Output of a DFT surrogate for possibly hypothetical materials (not simulated directly):

junction between Ga0.3125Al0.6875P and Sn0.03125Ge0.96875 on AlAs0.3125P0.6875(001) by ML-HSE06 with spin–orbit coupling (remark: this method failed a lab check) => hole barrier from Al0.6875Ga0.3125P into Ge0.96875Sn0.03125 -1.67 eV
AlFe3Rh2 (No. 65) by ML-r²SCAN => enthalpy of formation -0.39 eV atom⁻¹